However they are worded, all statements below give machine-learned estimates of the named method's results, not calculations or measurements. Some random noise has been added.

The short answer is that the ML-predicted r²SCAN+rVV10 relaxed separation work (lower of the values for leaving the impurity on the film or on the substrate) for the Rh(001)/LaScO$_{3}$(100) interface with 6.6 atoms/nm² of H (remark: this method failed a lab check: a work of adhesion's change between two substrates) is about 1.61 J m-2.
As for the Ag(111)/Ta$_{3}$N$_{5}$(110) interface with 6.2e14 atoms/cm² of Zr (remark: not checked against measurements), the separation energy per unit area (after relaxation, impurity kept on the side that minimizes the energy) with ML-predicted r²SCAN comes out at 1.7 J m-2.
Within ML-predicted r²SCAN, the relaxed adhesion energy (work per area to split the interface, minimized over which surface keeps the impurity) for Au(111) bonded to C49-type TiSi$_{2}$(010) with a sheet density of 9.6e14 Ti atoms per cm² in between (remark: not checked against measurements) comes to 3.16 J m-2.
What does ML-predicted r²SCAN give for the relaxed work of adhesion of the TiN(001)/Mo$_{2}$C(111) stack with F at a coverage of 0.44 ML between the layers (remark: not checked against measurements)? about 1.11 J m-2.
The ML-predicted r²SCAN+rVV10 interfacial work of separation for a layer of Pt(001) on a substrate of WO$_{3}$(010) with 3.6e14 B atoms per square centimetre sandwiched between them (remark: this method failed a lab check: a work of adhesion's change between two substrates) is 0.9 J m-2.
[ML-predicted r²SCAN] The interfacial work of separation for Cu(111) deposited over a sheet density of 5.8e14 B atoms per cm² on β-gallia-type Ga$_{2}$O$_{3}$(010) (remark: not checked against measurements) is 1.12 J m-2.
Question: For the Pd(111)/S-ended Ti$_{2}$SC(0001) interface after the addition of Mg at a coverage of 0.11 ML (remark: this method has passed no lab check, and failed one on pairs that react), what is the work of separation after relaxation in ML-predicted r²SCAN+rVV10? Answer: about 1.6 J m-2.
The ML-predicted r²SCAN+rVV10 result for the work of separation of the Bi(0001)/YB$_{6}$(111) stack with a sheet density of 2.6e14 S atoms per cm² between the layers (remark: this method has passed no lab check, and failed one on pairs that react) is about 0.17 J m-2.
Q: What is the ML-predicted r²SCAN+rVV10 film-substrate work of separation (including relaxation, with the impurity remaining on the surface where it is more stable) for Ru(0001) on LiTaO$_{3}$(10$\bar{1}$0) with 2.1e14 H atoms per square centimetre between them (remark: this method failed a lab check: a work of adhesion's change between two substrates)? A: 1.16 J m-2.
Result for Pb(111) on Sr-ended SrVO$_{3}$(001) with B at 1.67 monolayer coverage trapped beneath the film (remark: not checked against measurements), ML-predicted r²SCAN level, work of separation: 0.7 J m-2.
For the Cu(001)/Mo$_{2}$N(001) stack with 4.4 C atoms per square nanometre between the layers (remark: not checked against measurements), the ML-predicted r²SCAN work of separation (relaxed separated slabs minus the joined interface, per unit area, with the impurity on its preferred side) is about 1.7 J m-2.
The table lists the ML-predicted r²SCAN+rVV10 relaxed work of adhesion for Ag(111) on Ta$_{3}$N$_{5}$(110) with 1.2e15 atoms/cm² of S between them (remark: this method failed its lab check) as 0.8 J m-2.
The entry for the interface between Ag(001) and TaSi$_{2}$(11$\bar{2}$1) containing 10.4 S atoms per square nanometre (remark: this method has passed no lab check, and failed one on pairs that react) records the ML-predicted r²SCAN+rVV10 relaxed separation energy per unit area as 1.05 J m-2.
The ML-predicted r²SCAN data give the relaxed separation work (lower of the values for leaving the impurity on the film or on the substrate) for a layer of Pt(111) on a substrate of rutile-type TiO$_{2}$(110) with a sheet density of 1.4e15 O atoms per cm² sandwiched between them (remark: not checked against measurements) as about 0.1 J m-2.
Question: For Ni(111) on tetragonal zirconia-type ZrO$_{2}$(101) with 11.0 atoms/nm² of Cl between them (remark: not checked against measurements), what is the relaxed separation energy per unit area in ML-predicted r²SCAN? Answer: 0.50 J m-2.
The value we adopt for the ML-predicted r²SCAN impurity-modified work of separation of a layer of CuPd(110) on a substrate of ZnGa$_{2}$O$_{4}$(001) with 8.7 F atoms per square nanometre sandwiched between them (remark: not checked against measurements) is 1.0 J m-2.
Evaluating the film-substrate work of separation (including relaxation, with the impurity remaining on the surface where it is more stable) for an interface holding 0.29 ML of Cl between TiN(001) and quartz-type SiO$_{2}$(0001) (remark: this method failed a lab check: a work of adhesion's change between two substrates) with ML-predicted r²SCAN+rVV10 gives about 0.3 J m-2.
